Properties predicted by machine learning for known or invented materials:

crystal	space group	method	predicted bandgap energy [eV]
orthorhombic YTa₃N₄	Cmcm	ML-PBEsol	0.0